Estimates, from a fitted model

In what follows, the ML-estimated total thermal conductivity of MnSbRu is taken as 90 W/(m K).
In what follows, the ML-estimated total thermal conductivity of Mg0.999Tm0.001MoS4 is taken as 1.6 W/(m K).
In what follows, the ML-estimated total thermal conductivity of SrPbS<sub>3</sub> is taken as 0.45 W/(m K).